Ir (111) in contact with LiYF₄ (101) by ML-r2SCAN+rVV10 with HSE06 band edges => electron barrier 5.0 eV
Ru (0001) in contact with MgSiN₂ (100) by ML-r2SCAN+rVV10 with HSE06 band edges => electron barrier 3.2 eV
Pb (111) in contact with α-silicon nitride-structured Si₃N₄ (0001) by ML-r2SCAN+rVV10 with HSE06 band edges => electron barrier 4.0 eV
Zr (0001) in contact with BaO (001) by ML-r2SCAN+rVV10 with HSE06 band edges => electron barrier 0.0 eV
W(110) on La2O3(0001) (A-type sesquioxide structure) by ML-r2SCAN+rVV10 with HSE06 band edges => electron barrier 1.4 eV
Mo (110) in contact with BeO (11−20) by ML-r2SCAN+rVV10 with HSE06 band edges => electron barrier 5.0 eV
Al3Sc(111) on Li-ended LiAlO2(101) (γ-LiAlO2 structure) by ML-r2SCAN+rVV10 with HSE06 band edges => electron barrier 2.0 eV
Au (111) in contact with NaCl (110) by ML-r2SCAN+rVV10 with HSE06 band edges => electron barrier 3.6 eV
Cr (110) in contact with Zr-terminated SrZrO₃ (101) by ML-r2SCAN+rVV10 with HSE06 band edges => electron barrier 1.5 eV
Al3Sc(111) on Ta3N5(011) (pseudobrookite structure) by ML-r2SCAN+rVV10 with HSE06 band edges => electron barrier 0.1 eV
Ru (0001) in contact with GaN (10−10) by ML-r2SCAN+rVV10 with HSE06 band edges => electron barrier 1.5 eV
Au (001) in contact with YTaO₄ (−111) by ML-r2SCAN+rVV10 with HSE06 band edges => electron barrier 2.3 eV
Ru (0001) in contact with β-gallia-structured Ga₂O₃ (010) by ML-r2SCAN+rVV10 with HSE06 band edges => electron barrier 1.1 eV
Ir (001) in contact with Sr₂TiO₄ (001) by ML-r2SCAN+rVV10 with HSE06 band edges => electron barrier 0.7 eV
Cu₃Au (111) in contact with MgO (110) by ML-r2SCAN+rVV10 with HSE06 band edges => electron barrier 3.3 eV
Cu₃Au (111) in contact with NaF (110) by ML-r2SCAN+rVV10 with HSE06 band edges => electron barrier 3.7 eV
Ni(001) on BaO-ended BaTiO3(001) (cubic perovskite structure) by ML-r2SCAN+rVV10 with HSE06 band edges => electron barrier 1.2 eV
Ir (111) in contact with diamond-structured C (110) by ML-r2SCAN+rVV10 with HSE06 band edges => electron barrier 4.1 eV
Ru (0001) in contact with ZnAl₂O₄ (001) by ML-r2SCAN+rVV10 with HSE06 band edges => electron barrier 2.7 eV
Tl (0001) in contact with LiYF₄ (101) by ML-r2SCAN+rVV10 with HSE06 band edges => electron barrier 3.5 eV
Au (111) in contact with LaScO₃ (010) by ML-r2SCAN+rVV10 with HSE06 band edges => electron barrier 4.0 eV
Fe (110) in contact with KBr (001) by ML-r2SCAN+rVV10 with HSE06 band edges => electron barrier 1.9 eV
CuAu (101) in contact with BiOCl (001) by ML-r2SCAN+rVV10 with HSE06 band edges => electron barrier 0.1 eV
Pb(001) on BaO-ended BaZrO3(001) (cubic perovskite structure) by ML-r2SCAN+rVV10 with HSE06 band edges => electron barrier 2.0 eV
NiAl (110) in contact with α-cristobalite-structured SiO₂ (101) by ML-r2SCAN+rVV10 with HSE06 band edges => electron barrier 3.9 eV
Sc(0001) on La2O3(0001) (A-type sesquioxide structure) by ML-r2SCAN+rVV10 with HSE06 band edges => electron barrier 0.8 eV
Ce (001) in contact with Li₂SiO₃ (100) by ML-r2SCAN+rVV10 with HSE06 band edges => electron barrier 1.6 eV
Ir (111) in contact with AlPO₄ (10−12) by ML-r2SCAN+rVV10 with HSE06 band edges => electron barrier 3.4 eV
Ta (110) in contact with CaWO₄ (112) by ML-r2SCAN+rVV10 with HSE06 band edges => electron barrier 1.1 eV
Pd (111) in contact with corundum-structured Al₂O₃ (11−20) by ML-r2SCAN+rVV10 with HSE06 band edges => electron barrier 3.8 eV
Nb(110) on KBr(001) (rock salt structure) by ML-r2SCAN+rVV10 with HSE06 band edges => electron barrier 1.3 eV
Pt (111) in contact with LiTaO₃ (11−20) by ML-r2SCAN+rVV10 with HSE06 band edges => electron barrier 2.1 eV